Estimated by a model fitted to DFT

According to ML-estimated HSE06 hybrid DFT, a pair made of nitrogen on the boron site and a titanium-for-boron substitution (N_B–Ti_B) in h-boron nitride has a binding energy (positive if they attract) (N_B(0) + Ti_B(+1) → N_B–Ti_B(+1)) of 1.03 eV.

According to ML-HSE06 hybrid DFT, a pair made of a chromium interstitial defect and a hydrogen interstitial defect (Cr_i–H_i) in corundum (aluminum(III) oxide) has a binding energy (positive if they attract) (between neutral defects) of 2.28 eV.

At the ML-estimated r2SCAN meta-GGA level, C migration by the vacancy mechanism in ZnO (space group P63mc) (wurtzite, on O's site, paired with a vacancy of O, charge +2) shows a migration barrier of 1.63 eV.

According to estimated HSE06 hybrid DFT, a pair made of a beryllium-for-germanium substitution and a beryllium-for-germanium substitution (Be_Ge–Be_Ge) in rutile germanium(IV) oxide has a binding energy (positive if they attract) (Be_Ge(-1) + Be_Ge(0) → Be_Ge–Be_Ge(-1)) of 1.33 eV.

According to estimated HSE06 hybrid DFT, a pair made of an aluminum-for-indium substitution and a nitrogen interstitial defect (Al_In–N_i) in cubic diindium trioxide has a binding energy (positive if they attract) (Fermi level at mid-gap) of 0.77 eV.

At the ML-predicted r2SCAN meta-GGA level, He_i migration in elemental rhodium (Rh) shows a migration barrier of 0.4 eV.

According to surrogate r2SCAN meta-GGA, C_i migration in gallium monoarsenide (GaAs) (q = +2) has a migration barrier of 0.98 eV.

According to ML-estimated r2SCAN meta-GGA, Y migration by the interstitial mechanism in InGaZnO4 (space group P2/m) (ordered crystalline, charge +3) has a migration barrier of 1.52 eV.

At the ML-estimated r2SCAN meta-GGA level, Ti migration by the interstitial mechanism in YOF (space group R-3m) (rhombohedral, charge +4) shows a migration barrier of 2.27 eV.

According to ML-predicted HSE06 hybrid DFT, a pair made of an arsenic-for-hafnium substitution and a magnesium-for-hafnium substitution (As_Hf–Mg_Hf) in m-hafnium(IV) oxide has a binding energy (positive if they attract) (As_Hf(-3) + Mg_Hf(-2) → As_Hf–Mg_Hf(-5)) of -0.9 eV.

According to ML-HSE06 hybrid DFT, Pd_i migration in titanium(IV) oxide (TiO2) (space group I41/amd, #141) (anatase, q = 0) has a migration barrier of 0.83 eV.

At the surrogate r2SCAN meta-GGA level, Cu migration by the interstitial mechanism in Sc2O3 (space group Ia-3) (bixbyite, charge 0) shows a migration barrier of 0.75 eV.

According to ML-estimated r2SCAN meta-GGA, Hf_i migration in red copper oxide (Cu2O) (space group Pn-3m, #224) (cuprite, q = +2) has a migration barrier of 1.15 eV.

At the ML-HSE06 hybrid DFT level, interstitial C next to interstitial Cl in diamond cubic Si (space group Fd-3m) shows a binding energy (positive if they attract) (Fermi level at mid-gap) of 1.71 eV.

At the surrogate HSE06 hybrid DFT level, N on As's site next to Ta on Al's site in zinc-blende AlAs (space group F-43m) shows a binding energy (positive if they attract) (N_As(0) + Ta_Al(+1) → N_As–Ta_Al(+1)) of 0.29 eV.

At the surrogate r2SCAN meta-GGA level, interstitial vanadium diffusion in gallium sesquioxide (Ga2O3) (space group C2/m, #12) (β-phase, q = +5) shows a migration barrier of 1.37 eV.

According to ML-predicted HSE06 hybrid DFT, a pair made of a molybdenum-for-gallium substitution and a vacant nitrogen site (Mo_Ga–Va_N) in gallium mononitride (GaN) has a binding energy (positive if they attract) (Mo_Ga(0) + v_N(+1) → Mo_Ga–v_N(+1)) of 1.06 eV.

At the surrogate HSE06 hybrid DFT level, Li on Si's site next to a vacancy of O in α-quartz SiO2 (space group P3221) (remark: shallow levels aren't counted) shows a transition level above valence band (+2/+1) of 0.13 eV.

According to ML-estimated HSE06 hybrid DFT, a pair made of a tantalum-for-zirconium substitution and a chlorine interstitial defect (Ta_Zr–Cl_i) in baddeleyite (zirconium(IV) oxide) (remark: shallow levels aren't counted) has a transition level above valence band (+2/+1) of 2.19 eV.

According to ML-estimated HSE06 hybrid DFT, a pair made of a niobium-for-aluminum substitution and a manganese interstitial defect (Nb_Al–Mn_i) in aluminium nitride (AlN) has a binding energy (positive if they attract) (Nb_Al(+1) + Mn_i(+1) → Nb_Al–Mn_i(+2)) of 0.52 eV.

According to ML-r2SCAN meta-GGA, W_i migration in indium monophosphide (InP) (q = +1) has a migration barrier of 1.09 eV.

At the ML-predicted r2SCAN meta-GGA level, Mg migration by the vacancy mechanism in Ge (space group Fd-3m) (diamond-cubic, on Ge's site, paired with a vacancy of Ge, charge -4) shows a migration barrier of 1.46 eV.

According to ML-estimated HSE06 hybrid DFT, a pair made of an oxygen-for-arsenic substitution and a zinc-for-gallium substitution (O_As–Zn_Ga) in CuAu-I ordered InGaAs2 (space group P-4m2, #115) (atomically ordered alloy) has a binding energy (positive if they attract) (between neutral defects) of 1.31 eV.

According to surrogate HSE06 hybrid DFT, a pair made of a boron-for-magnesium substitution and a fluorine interstitial defect (B_Mg–F_i) in magnesium monoxide (MgO) (remark: shallow levels aren't counted) has a transition level above valence band (0/-2) of 6.28 eV.